Estimates from a network trained on simulations (not simulated directly)

[ML-r²SCAN+rVV10 with HSE06 band edges] PtMoS4 [P-6m2], S vacancy, in the growth that favours it most (remark: further charges may be stable): formation energy with Fermi level in mid gap = 1.80 eV
[ML-r²SCAN with HSE06 band edges] Sc(H2PO4)3 [R3c], interstitial P, in the growth that favours it most (remark: further charges may be stable): formation energy with Fermi level in mid gap = 5.67 eV
[an ML model of the study of a defect (r²SCAN+rVV10, against HSE06's band edges)] ReSNH [P3m1], vacancy on the hydrogen sublattice (V_{H}) (remark: further charges may be stable): defect's formation energy in mid-gap, under the growth that favours it = 0.69 eV
[ML-r²SCAN+rVV10 with HSE06 band edges] rubidium silver antimonide (Rb2AgSb) [Cmcm], nitrogen at the antimony position (N_{Sb}), at the chemical potential limit most favorable to the defect (remark: further charges may be stable): formation energy with Fermi level in mid gap = 2.80 eV
[ML-r²SCAN with HSE06 band edges] distrontium stannate [Cmce], chlorine at the oxygen position (Cl_{O}), at the chemical potential limit most favorable to the defect (remark: further charges may be stable): formation energy with Fermi level in mid gap = 0.98 eV
[an ML model of the study of a defect (r²SCAN+rVV10, against HSE06's band edges)] Ga4SnSb2Te [I-42m], interstitial O (remark: further charges may be stable): defect's formation energy in mid-gap, under the growth that favours it = 1.89 eV
[ML-r²SCAN with HSE06 band edges] lanthanum silver sulfide (La2AgS4) [P21/c], sulfur on the silver site (S_{Ag}), at the chemical potential limit most favorable to the defect (remark: further charges may be stable): formation energy with Fermi level in mid gap = 0.74 eV
[an ML model of the study of a defect (r²SCAN+rVV10, against HSE06's band edges)] vacancy-ordered double perovskite caesium hafnium chloride, sulfur at the chlorine position (S_{Cl}) (remark: further charges may be stable): defect's formation energy in mid-gap, under the growth that favours it = 1.42 eV
[ML-r²SCAN with HSE06 band edges] Sr3B2S6 [C2/c], bromine at the sulfur position (Br_{S}), at the chemical potential limit most favorable to the defect (remark: further charges may be stable): formation energy with Fermi level in mid gap = 1.50 eV
[an ML model of the study of a defect (r²SCAN+rVV10, against HSE06's band edges)] MgTeAs8S6 [R-3m], In on Te's site (remark: further charges may be stable): defect's formation energy in mid-gap, under the growth that favours it = 0.97 eV
[ML-r²SCAN with HSE06 band edges] Ti3Sn7O20 [Cmmm], interstitial O, in the growth that favours it most (remark: further charges may be stable): formation energy with Fermi level in mid gap = 3.30 eV
[ML-r²SCAN with HSE06 band edges] lutetium titanium oxide (Lu2Ti4O11) [C2/c], nitrogen at the oxygen position (N_{O}), at the chemical potential limit most favorable to the defect (remark: further charges may be stable): formation energy with Fermi level in mid gap = 2.00 eV